Estimates from a network trained on simulations (not simulated directly):

Within ML-r2SCAN+rVV10, C32H28Tl2F2N2O4 (space group P-1) is found to have an effective mass of holes of 9 m_e.
Within ML-DFT (r2SCAN), AgMoPO$_6$ (space group P$\bar{3}$1c) is found to have an effective mass of holes of 1.5 m_e.
Ag2TiTeO6 (space group R3) was studied in ML-DFT (r2SCAN), where its effective mass of holes equals 3 m_e.
C$_{10}$H$_{18}$Cu$_3$N$_4$O$_{16}$W$_4$ (space group P$\bar{1}$) was studied in ML-r2SCAN+rVV10, where its effective mass of holes equals 15 m_e.
Within ML-r2SCAN+U+rVV10, C14H18N2Ni2O14 (space group P-1) is found to have an effective mass of holes of 8 m_e.
Within ML-r2SCAN+rVV10, Sr$_8$As$_4$OF$_2$ (space group Cm) is found to have an effective mass of holes of 0.8 m_e.
Within ML-r2SCAN+rVV10, C$_7$H$_8$O$_2$S$_2$ (space group P2$_1$/c) is found to have an effective mass of holes of 6 m_e.
Within ML-r2SCAN+rVV10, C$_7$H$_{11}$ClSb$_2$O$_2$S (space group P$\bar{1}$) is found to have an effective mass of holes of 5 m_e.
KLi$_4$CuMo$_3$O$_{13}$ (space group P2$_1$/c) was studied in ML-DFT (r2SCAN), where its effective mass of holes equals 20 m_e.
C$_9$H$_{12}$Cl$_2$CuN$_4$O$_3$ (space group P$\bar{1}$) was studied in ML-r2SCAN+rVV10, where its effective mass of holes equals 14 m_e.
C$_{16}$H$_{30}$CrO$_4$P$_2$ (space group P$\bar{1}$) was studied in ML-r2SCAN+rVV10, where its effective mass of holes equals 39 m_e.
Fr2MgPuO4 (space group P2/m) was studied in ML-DFT (r2SCAN), where its effective mass of holes equals 5 m_e.
Within ML-r2SCAN+U, LiGe$_2$MoO$_6$ (space group C2/c) is found to have an effective mass of holes of 11 m_e.
C9H18N4O6 (space group Cc) was studied in ML-r2SCAN+rVV10, where its effective mass of holes equals 14 m_e.
YCrS3 (space group R3c) was studied in ML-DFT (r2SCAN), where its effective mass of holes equals 1.3 m_e.
Li3LaY2Te6 (space group C2/m) was studied in ML-DFT (r2SCAN), where its effective mass of holes equals 0.6 m_e.
Within ML-r2SCAN+rVV10, Rb$_2$ReI$_2$Cl$_4$ (space group C2/m) is found to have an effective mass of holes of 2.5 m_e.
Pb2GdSbO6 (space group C2/m) was studied in ML-DFT (r2SCAN), where its effective mass of holes equals 1.3 m_e.
Within ML-r2SCAN+U, BaNi$_4$O$_8$ (space group R$\bar{3}$m) is found to have an effective mass of holes of 3 m_e.
Nb$_2$CrGe$_2$PO$_{12}$ (space group P1) was studied in ML-r2SCAN+U, where its effective mass of holes equals 9 m_e.
Within ML-r2SCAN+U, InSiWO$_6$ (space group P4$_2$nm) is found to have an effective mass of holes of 6 m_e.
(CF$_4$)(NOF$_3$) (space group R3m) was studied in ML-r2SCAN+rVV10, where its effective mass of holes equals 24 m_e.
AuCrS4 (space group P2/m) was studied in ML-DFT (r2SCAN), where its effective mass of holes equals 0.7 m_e.
DyInO3 (space group P63cm) was studied in ML-r2SCAN, averaged at 300 K, over all directions, where its avg. m$_h$* equals 3.1 m_e.
InCuSi$_4$SnN$_8$ (space group P2$_1$/c) was studied in ML-r2SCAN+rVV10, where its effective mass of holes equals 4 m_e.
K$_3$ScMo$_3$O$_{12}$ (space group Pca2$_1$) was studied in ML-DFT (r2SCAN), where its effective mass of holes equals 23 m_e.
Tl$_2$PbSiSe$_3$S (space group Cm) was studied in ML-DFT (r2SCAN), where its effective mass of holes equals 0.6 m_e.
Sr$_3$(VO)$_2$(PO$_4$)$_4$ (space group P$\bar{1}$) was studied in ML-DFT (r2SCAN), where its effective mass of holes equals 8 m_e.
Within ML-r2SCAN+rVV10, MgPaC$_2$F$_{10}$ (space group Immm) is found to have an effective mass of holes of 48 m_e.
Within ML-r2SCAN+rVV10, NaPb$_2$NpCl$_8$ (space group Amm2) is found to have an effective mass of holes of 24 m_e.
BeAlF$_5$ (space group C2/c) was studied in ML-DFT (r2SCAN), where its effective mass of holes equals 7 m_e.
Within ML-DFT (r2SCAN), Ca$_2$Mg$_2$ZrSi$_3$O$_{12}$ (space group P1) is found to have an effective mass of holes of 7 m_e.